Compound & Symmetry & System & Theory & Remark & Result \\
\hline
BBaF$_2$GaO$_3$ & P$\bar{6}$2c & O antisite on the F site, at the defect's most favorable μ limit & ML-r2SCAN with HSE06 band edges & further charges may be stable & defect formation energy E^f for a mid-gap Fermi level 0.9 eV \\
BeOs$_2$ & P4$_1$2$_1$2 & - & ML-r2SCAN meta-GGA & - & modulus of rigidity 160 GPa \\
Bi$_2$RhZr$_6$ & P$\bar{6}$2m & (10$\bar{1}$0) facet & ML-RPBE & - & ΔE_N (RPBE) -2.7 eV \\
InS & I4/mmm & interstitial H & an ML model of the study of a defect (r2SCAN, against HSE06's band edges) & further charges may be stable & mid-gap defect formation energy in the most favourable chemical-potential limit 1.3 eV \\
SrSnO$_3$/SrTi$_{0.75}$Ge$_{0.25}$O$_3$ heterostructure, pseudomorphic on NdScO$_3$(001) & - & - & an ML model of a dielectric-dependent hybrid + SOC & this method failed a lab check & valence-band offset (SrSnO$_3$ minus SrTi$_{0.75}$Ge$_{0.25}$O$_3$) -0.9 eV \\
Zr$_2$Si on a 3C-SiC(001) substrate & - & - & ML-r2SCAN meta-GGA & - & interface energy per unit area 2.0 J m-2 \\
Ba$_2$O$_8$Si$_3$ & P2$_1$ & N at the O position & ML-r2SCAN with HSE06 band edges & further charges may be stable & transition level ε(0/+) measured from the VBM 0.2 eV \\
N$_2$V$_5$ & C2/m & (15$\bar{2}$) facet & ML-r2SCAN meta-GGA & - & E$_{vac}$ − E$_F$ 3.8 eV \\